Surrogate-model predictions

Within ML-r2SCAN, tetragonal Ti-Co-Ir compound TiCo₂Ir (I4/mmm) is found to have an estimated band gap of 0.00 eV.

A dilute As solute in C (P63/mmc) was studied in ML-r2SCAN+rVV10, where its E_sol relative to the pure solute element equals 6.08 eV.

Within ML-r2SCAN with HSE06 band edges, v(O) in tetragonal strontium aluminum platinum oxide SrAl₂PtO₅ (P4/mbm) (in the growth that favours it most) (remark: further charges may be stable) is found to have a formation energy ΔEf with the Fermi level at the center of the bandgap of 3.17 eV.

Cu(Br) in NaCl-type BrCu (in the growth that favours it most) was studied in ML-r2SCAN+rVV10 with HSE06 band edges (remark: further charges may be stable), where its formation energy ΔEf with the Fermi level at the center of the bandgap equals 1.75 eV.

Within ML-r2SCAN and r2SCAN+rVV10, monoclinic thallium yttrium actinium telluride Tl₃Y₂AcTe₆ (C2/m) is found to have a high-frequency relative permittivity of 8.5.

non-crystalline Ge₀.₃As₀.₀₄Te₀.₀₇Se₀.₅₉ was studied in ML-r2SCAN+D3 (remark: a learned potential made the glass), where its estimated bandgap without tail states equals 1.53 eV.

The (10-11) surface of Sr2Cu6P3 (P-62m) was studied in ML-RPBE, where its ΔE_Cl (RPBE) equals -1.89 eV.

The (112̄3) surface plane of rhombohedral C₂O₅Zr (R3̄m) (from the bulk band edges) was studied in ML-HSE06, where its ionization potential equals 8.07 eV.

Within ML-r2SCAN, the (101̄0) surface plane of hexagonal Gd₂O₉Si₃ (P6₃/mcm) is found to have a surface energy γ of 1.06 J/m².

Within ML-PBE0, monoclinic barium calcium manganese selenide Ba₁₇Ca₉MnSe₂₇ (Cm) is found to have an estimated band gap of 3.45 eV.

Bi₀.₅Y₀.₅ScO₃/Pb₀.₅Ca₀.₅TiO₃, pseudomorphic on KTaO₃(001) was studied in an ML model of a dielectric-dependent hybrid + SOC (remark: this method failed a lab check), where its valence band step from Ca₀.₅Pb₀.₅TiO₃ to Y₀.₅Bi₀.₅ScO₃ equals -0.22 eV.

orthorhombic magnesium titanium oxide Mg₂Ti₃O₈ (Pmn2₁) was studied in ML-r2SCAN, where its hole effective mass equals 4.8 mₑ.

Within ML-r2SCAN+rVV10 with HSE06 band edges, the Cu(111)/spinel-structured ZnAl₂O₄(001) interface is found to have an n-type Schottky barrier of 2.64 eV.

Ni3MnO4 (P-43m) was studied in ML-r2SCAN, where its K0 equals 151 GPa.

rhombohedral Al₃H₂O₆Rb (R3m) was studied in ML-r2SCAN, where its static εr equals 8.9.

Within an ML model of the study of a defect (r2SCAN+rVV10, against HSE06's band edges), Al(Zn) in tetragonal ordered ZnTe₀.₅Se₀.₅ (P4̄m2) (remark: further charges may be stable) is found to have a defect formation enthalpy at mid-gap EF under the growth conditions most favourable to the defect of 0.08 eV.

Within ML-r2SCAN+rVV10, tetragonal Br₂Cl₄Cs₂PbSn (P4₃) is found to have a ΔHf of -1.63 eV per atom.

The (20-21) surface of Ta3V5Sb10 (P63/mmc) was studied in ML-r2SCAN, where its work function equals 4.54 eV.

Within ML-r2SCAN+rVV10, rhombohedral cesium sodium oxide CsNaO (R3m) is found to have a hole effective mass of 5.3 mₑ.

amorphous Zn oxynitride with 77% N was studied in ML-r2SCAN with HSE06's shift (remark: a learned potential made the glass; this method failed a lab check), where its estimated optical band gap Eg from the Tauc plot equals 1.77 eV.

amorphous Fe59B31Co10 was studied in ML-r2SCAN (remark: a learned potential made the glass; the modulus is about 15% above a fully relaxed glass's), where its Young modulus equals 206 GPa.

Within ML-r2SCAN with hybrid band edges, amorphous Zr0.7Sc0.3O1.85 on monolayer WS2 (remark: a learned potential made the glass; this method failed a lab check) is found to have a ΔEc (Zr₀.₇Sc₀.₃O₁.₈₅ relative to WS₂) of 1.70 eV.

Within ML-r2SCAN with HSE06 band edges, Al(Ge) in monoclinic Ag₂GeHgS₄ (Pc) (remark: further charges may be stable) is found to have a (0/1-) defect level above the top of the valence band of 0.08 eV.

amorphous Ta53Si23Nb19La5 oxide was studied in ML-r2SCAN with HSE06's shift (remark: a learned potential made the glass; this method failed a lab check), where its estimated optical band gap Eg from the Tauc plot equals 4.56 eV.

Within ML-r2SCAN, orthorhombic Sr-Pd-Zn compound Sr₄Pd₂₁Zn₁₁ (Pmm2) is found to have an estimated band gap of 0.00 eV.

The (110) surface plane of orthorhombic Sb₂Si (Pbam) (from the bulk band edges) was studied in ML-r2SCAN+rVV10, where its ionization potential equals 4.67 eV.

Within ML-r2SCAN+rVV10, amorphous Si68Ta32 oxynitride with 28% N (remark: a learned potential made the glass) is found to have a gravimetric density of 4.60 g/cc.

Within ML-HSE06 + SOC, GaAs/InAs, pseudomorphic on GaSb(110) (remark: this method failed a lab check) is found to have a valence band step from InAs to GaAs of 0.27 eV.

Within ML-HSE06 on a learned potential's paths, Nb migration by the vacancy mechanism in CoNb2(P2O7)3 (P21/c) (charge: 3, path: the easiest) is found to have a migration barrier Em of 2.58 eV.

Within ML-r2SCAN, tetragonal Zr-Cr-Ni compound Zr₅Cr₄Ni (P4/mmm) is found to have an estimated band gap of 0.00 eV.

FeBSe3 (R-3) was studied in ML-r2SCAN+rVV10, where its estimated band gap equals 0.11 eV.

Within ML-DD-RSH-CAM, P(Si) in monoclinic Al₄O₈Si (C2/m) (remark: further charges may be stable) is found to have a (1+/0) defect level above the top of the valence band of 6.49 eV.